Surrogate-model predictions

[ML-predicted r²SCAN+rVV10] Ba2CaWO6(101) (I4/m)/LaYO3(110) (Pnma) stack: work of separation W_sep = 2.1 J/m2
[ML-predicted r²SCAN+rVV10] NdGaO3(110) (Pnma)/ZnF2(101) (P42/mnm) stack: work of separation W_sep = 1.5 J/m2
[ML-predicted r²SCAN+rVV10] DyH2(110) (Fm-3m)/Cu3Al(100) (Pmmn) stack: work of separation W_sep = 1.9 J/m2
[ML-predicted r²SCAN+rVV10] Na(100) (Im-3m)/LaOCl(001) (P4/nmm) stack (remark: this method failed a lab check: work of separation): work of separation W_sep = 0.3 J/m2
[ML-predicted r²SCAN+rVV10] Co(0001) (P63/mmc)/Al(100) (Fm-3m) stack: work of separation W_sep = 3.7 J/m2
[ML-predicted r²SCAN+rVV10] P4/mmm TaRu(101) on Fm-3m Au(100): work of separation W_sep = 3.6 J/m2
[ML-predicted r²SCAN+rVV10] Fm-3m Pt(110) on Pa-3 CuS2(110): work of separation W_sep = 2.6 J/m2
[ML-predicted r²SCAN+rVV10] ThSe(100) (Fm-3m)/BN(0001) (P63/mmc) stack (remark: this method failed a lab check: work of separation): work of separation W_sep = 0.3 J/m2
[ML-predicted r²SCAN+rVV10] NiAs(10-11) (P63/mmc)/GeSe(100) (Pnma) stack (remark: this method failed a lab check: work of separation): work of separation W_sep = 1.1 J/m2
[ML-predicted r²SCAN+rVV10] Y4C5(010) (Pbam)/Sb(0001) (R-3m) stack: work of separation W_sep = 1.3 J/m2
[ML-predicted r²SCAN+rVV10] Cr(100) (Im-3m)/La(100) (Fm-3m) stack: work of separation W_sep = 2.1 J/m2
[ML-predicted r²SCAN+rVV10] MoS2(0001) (R3m)/AlGaAs2(112) (P-4m2) [zincblende (110)] stack: work of separation W_sep = 0.3 J/m2
[ML-predicted r²SCAN+rVV10] Fd-3m ZrMo2(110) on Pm-3m TiRu(100): work of separation W_sep = 5.2 J/m2
[ML-predicted r²SCAN+rVV10] YGe3(021) (Cmcm)/CaZn2As2(0001) (P-3m1) stack (remark: this method failed a lab check: work of separation): work of separation W_sep = 1 J/m2
[ML-predicted r²SCAN+rVV10] Pnma PdGe(011) on P21/c Pd7Se2(001): work of separation W_sep = 2.6 J/m2
[ML-predicted r²SCAN+rVV10] Fm-3m Co2FeAl(110) on P3121 BeF2(01-11) (remark: this method failed a lab check: work of separation): work of separation W_sep = 0.7 J/m2
[ML-predicted r²SCAN+rVV10] Fm-3m ThP(100) on Fm-3m NaCl(100) (remark: this method failed a lab check: work of separation): work of separation W_sep = 0.3 J/m2
[ML-predicted r²SCAN+rVV10] SrMg(110) (Pm-3m)/Cr2AlC(10-10) (P63/mmc) stack: work of separation W_sep = 1.5 J/m2
[ML-predicted r²SCAN+rVV10] ThRh3(100) (Pm-3m)/SrTe(100) (Fm-3m) stack (remark: this method failed a lab check: work of separation): work of separation W_sep = 1.7 J/m2
[ML-predicted r²SCAN+rVV10] Ag(111) (Fm-3m)/Ni3Ge(100) (Pm-3m) stack: work of separation W_sep = 3.3 J/m2
[ML-predicted r²SCAN+rVV10] Ca(111) bonded to Sb2O3(100) (remark: this method failed a lab check: a work of adhesion's change between two substrates): work of separation W_sep = 0.8 J/m2
[ML-predicted r²SCAN+rVV10] Hf(10-10) (P63/mmc)/MoO2(010) (P21/c) stack: work of separation W_sep = 4.3 J/m2
[ML-predicted r²SCAN+rVV10] ZrTe2(0001) (P-3m1)/TaBO4(110) (I41/amd) stack (remark: this method failed a lab check: work of separation): work of separation W_sep = 0.2 J/m2
[ML-predicted r²SCAN+rVV10] Fm-3m Th(111) on I-42m Cu2HgSiTe4(103) (remark: this method failed a lab check: work of separation): work of separation W_sep = 2.4 J/m2